Q: What does ML-r2SCAN meta-GGA give for Ca12Dy5CdIn4Au2 in I-4m2, no. 119?
A: The width of hyperbolic range is 0.000 eV.

Q: What does ML-r2SCAN meta-GGA give for PdCu6Pt in P4/mmm?
A: The width of hyperbolic range is 0.000 eV.

Q: What does ML-r2SCAN+rVV10 give for CdNi3Te6Pd5Se2 in Cmmm, no. 65?
A: The width of hyperbolic range is 0.000 eV.

Q: What does ML-r2SCAN meta-GGA give for Ti3Cr4CuSi3B7 in P-6m2, no. 187?
A: The width of hyperbolic range is 0.000 eV.

Q: What does ML-r2SCAN meta-GGA give for Zr6Ti2SiP8C2 in P-3m1?
A: The width of hyperbolic range is 0.000 eV.

Task: estimate the ML-r2SCAN meta-GGA result for Ba2Pt4AgSn3 in P-4m2, no. 115.
Answer: width of hyperbolic range 0.000 eV

Q: What does ML-r2SCAN meta-GGA give for ScCaRh in Amm2, no. 38?
A: The width of hyperbolic range is 0.000 eV.

Task: estimate the ML-r2SCAN meta-GGA result for SrGaCuSiAu in R3m, no. 160.
Answer: width of hyperbolic range 0.000 eV

Task: estimate the ML-r2SCAN meta-GGA result for Ca2Mn3Fe3Rh4 in C2/m, no. 12.
Answer: width of hyperbolic range 0.000 eV

Task: estimate the ML-r2SCAN meta-GGA result for Pt5Ag in P-3m1.
Answer: width of hyperbolic range 0.000 eV

Task: estimate the ML-r2SCAN meta-GGA result for Mg2SnAl3 in Pmm2, no. 25.
Answer: width of hyperbolic range 0.000 eV

Task: estimate the ML-r2SCAN meta-GGA result for MgRuTm in P4/nmm, no. 129.
Answer: width of hyperbolic range 0.000 eV

Q: What does ML-r2SCAN meta-GGA give for Ni2InRhO6 in R3, no. 146?
A: The width of hyperbolic range is 0.000 eV.

Q: What does ML-r2SCAN meta-GGA give for Mg6AgAl2 in P-62m, no. 189?
A: The width of hyperbolic range is 0.000 eV.

Task: estimate the ML-r2SCAN meta-GGA result for Zr3RuBe2 in P4mm, no. 99.
Answer: width of hyperbolic range 0.000 eV

Q: What does ML-r2SCAN meta-GGA give for Ag5SbSn in P4/mmm?
A: The width of hyperbolic range is 0.000 eV.